compound & space group & system & method & RPBE adsorption energy of S [eV] \\
\hline
orthorhombic NiNbGe & Pnma, no. 62 & (010)-oriented surface & ML-RPBE & -2.47 \\